Estimates, from a fitted model

Columns: ML-estimated room-temperature thermal conductivity [W/(cm K)]; ML-estimated hardness [GPa]
CsLi₅Te₄Mn = 0.011, 1.32
EuNb3Se6 = 0.019, 3.71
CdIn₂GeS₆ = 0.014, 2.85
K₀.₅Tl₀.₅NaSe = 0.0076, 0.58
Cs₀.₃₈Ag₀.₆₂YTe₂ = 0.008, 1.68
NaGaSe2 = 0.016, 1.31
Pt0.02Co0.98As2O6 (P-31m) = 0.09, 7.6
LiY₀.₂Eu₀.₈Cl₄ = 0.014, 1.26
PbC = 0.33, 5.1
cubic IF (Fm3̄m) = 0.013, 1.05
Sr8Sb4H2O = 0.013, 2.71
Cr₂FeOs₂PbS₁₀ = 0.026, 3.62
Si₂Ag₃Te₆ = 0.0050, 1.57
RbY(WO4)2 = 0.028, 4.37
Lu₂In₄O₉ = 0.08, 10.1
monoclinic La₃ICl₈ (P2₁/m) = 0.010, 1.05
orthorhombic AlCrSe₂.₁S₀.₉ (Cmc2₁) = 0.020, 3.28
Cr₀.₅₈V₀.₃₆Se₁.₉₄S₀.₀₆ = 0.023, 2.46
Cs₄Mg₉Sb₉ = 0.017, 1.93
CsNa₂I₃ = 0.0067, 0.220
cubic Cs₃SeH (Pm3̄m) = 0.0067, 0.74
KZnBi = 0.021, 1.16
La₂Tl₂Bi₂Se₇ = 0.0057, 1.01
CaSiSb₂ = 0.037, 3.52